Surrogate-model predictions

ML-r2SCAN+rVV10 gives the cubic ScAs(100)/cubic LaCd(110) interface a work of separation of 1.46 J/m2.
ML-r2SCAN+rVV10 predicts that F-43m AlP(100) on R-3m NaLuS2(10-14) has a work of separation of 1.11 J/m2.
ML-r2SCAN+rVV10 predicts that the tetragonal Nb$_{3}$Si$_{2}$(100)/orthorhombic Ge$_{2}$ON$_{2}$(110) interface (remark: this method failed a lab check: work of separation) has a work of separation of 2.67 J/m2.
ML-r2SCAN+rVV10 predicts that the body-centered tetragonal In(110)/tetragonal Ni$_{3}$P(101) interface has a work of separation of 2.37 J/m2.
ML-r2SCAN+rVV10 gives Fm-3m Ag(100) on Fm-3m ScB12(110) a work of separation of 2.27 J/m2.
ML-r2SCAN+rVV10 predicts that NaTaO$_{3}$(010) (orthorhombic perovskite type) covered by Cu(001) (remark: this method failed a lab check: a work of adhesion's change between two substrates) has a work of separation of 0.66 J/m2.
ML-r2SCAN+rVV10 gives the rhombohedral GeSb$_{2}$Te$_{4}$(0001)/tetragonal Tb$_{2}$O$_{2}$Te(101) interface a work of separation of 0.42 J/m2.
ML-r2SCAN+rVV10 gives Fm-3m NaBr(110) on P21/c SrBiO3(011) a work of separation of 0.55 J/m2.
ML-r2SCAN+rVV10 gives the tetragonal RbAlF$_{4}$(111)/orthorhombic K$_{2}$S$_{3}$(010) interface a work of separation of 0.68 J/m2.
ML-r2SCAN+rVV10 predicts that the tetragonal ZnF$_{2}$(100)/fluorite ThO$_{2}$(110) interface has a work of separation of 0.83 J/m2.
ML-r2SCAN+rVV10 gives the bcc K(111)/hexagonal AuSn(10$\bar{1}$1) interface a work of separation of 1.23 J/m2.
ML-r2SCAN+rVV10 gives the tetragonal MnAl(201)/PbFCl-type CaHBr(001) interface (remark: this method failed a lab check: work of separation) a work of separation of 0.33 J/m2.
ML-r2SCAN+rVV10 predicts that Pna21 ZnCl2(100) on Immm Rb2PtS2(011) has a work of separation of 0.75 J/m2.
ML-r2SCAN+rVV10 gives P63/mmc Hf2S(10-10) on Pm-3m RbCaF3(100) (remark: this method failed a lab check: work of separation) a work of separation of 0.64 J/m2.
ML-r2SCAN+rVV10 predicts that the cubic C(100)/cubic Ba$_{2}$MgWO$_{6}$(100) interface has a work of separation of 2.48 J/m2.
ML-r2SCAN+rVV10 gives the hexagonal TaSi$_{2}$(0001)/cubic ZrRu(111) interface a work of separation of 4.85 J/m2.